ML estimates for possibly hypothetical materials (not simulated directly):

| compound | symmetry | case | theory | remark | result |
|---|---|---|---|---|---|
| InRbAs<sub>4</sub> | C2, no. 5 | - | ML-r2SCAN+rVV10 | without LO-TO splitting | highest phonon wavenumber at q = 0 (without LO–TO splitting) 257 1/cm |
| BiCa<sub>2</sub>O<sub>2</sub> | I4/mmm, no. 139 | neutral Bi vacancy defect (Vac<sub>Bi</sub>), Bi-rich | ML-r2SCAN meta-GGA | - | E<sub>f</sub> 0.84 eV |